NaLi2VS4 (sodium lithium vanadium sulfide) in I-42m by ML-DFT (r2SCAN) -> Young's modulus 28.2 GPa